# ML estimates for materials that may not exist (not simulated directly)

Q: What does ML-r²SCAN give for InNi2Sn3Sr2 (Cm)?
A: The color coordinate L* is 73.1.

Q: What does ML-r²SCAN give for Sc8As3NSe3 (R-3m)?
A: The color coordinate L* is 59.5.

Q: What does ML-r²SCAN give for CaMg4Pt5 (P4/mmm)?
A: The color coordinate L* is 85.2.

Task: estimate the ML-r²SCAN result for Ba3Al4Mo3Rh5 (P1).
Answer: color coordinate L* 77.5

Q: What does ML-r²SCAN give for SrBa2PtAu (I4mm)?
A: The color coordinate L* is 71.3.

Task: estimate the ML-r²SCAN result for Ag10Ca15In8Ir3Mg8 (F-43m).
Answer: color coordinate L* 84.1

Task: estimate the ML-r²SCAN result for Ni7V (Fm-3m).
Answer: color coordinate L* 87.2

Q: What does ML-r²SCAN give for AgAs2Nd2P (P63/mmc)?
A: The color coordinate L* is 71.1.

Task: estimate the ML-r²SCAN result for MnIrAl2 (P4/mmm).
Answer: color coordinate L* 74.2

Task: estimate the ML-r²SCAN result for CLa5Si3 (P63/mcm).
Answer: color coordinate L* 73.5

Q: What does ML-r²SCAN give for Ga2Pt7Sn (I4/mmm)?
A: The color coordinate L* is 82.1.

Task: estimate the ML-r²SCAN result for AsLa2Pd5 (I4mm).
Answer: color coordinate L* 73.7

Task: estimate the ML-r²SCAN result for CoN (P63/mmc).
Answer: color coordinate L* 81.3

Q: What does ML-r²SCAN give for CoCuScZn (I-4m2)?
A: The color coordinate L* is 79.0.

Q: What does ML-r²SCAN give for Al2Mn2Zn (P6/mmm)?
A: The color coordinate L* is 79.6.

Q: What does ML-r²SCAN give for Ge3Pt2W (Pmc21)?
A: The color coordinate L* is 75.2.

Task: estimate the ML-r²SCAN result for Ir12Pt7Sc2 (P-6).
Answer: color coordinate L* 86.1

Task: estimate the ML-r²SCAN result for Mg2SnGa7 (P-4m2).
Answer: color coordinate L* 87.8

Task: estimate the ML-r²SCAN result for Ca3RhAg2 (Cmmm).
Answer: color coordinate L* 85.1

Q: What does ML-r²SCAN give for Ir3Ni3PdPtSr2 (Cmce)?
A: The color coordinate L* is 82.5.

Task: estimate the ML-r²SCAN+rVV10 result for PtSe4Sn5 (I4/mmm).
Answer: color coordinate L* 82.2

Task: estimate the ML-r²SCAN result for Ni3Ru2 (I4/mmm).
Answer: color coordinate L* 89.1

Q: What does ML-r²SCAN give for Al3CdSr2Zn4 (P-4m2)?
A: The color coordinate L* is 79.1.

Q: What does ML-r²SCAN give for Ir7Ni10Pt5Sb14 (I4/mmm)?
A: The color coordinate L* is 77.2.